Surrogate-model predictions

Compound; Theory; Ideal work of separation [J m⁻²]
Pm-3m YMg(110) on Fm-3m ZrC(100); ML-r2SCAN+rVV10; 2.08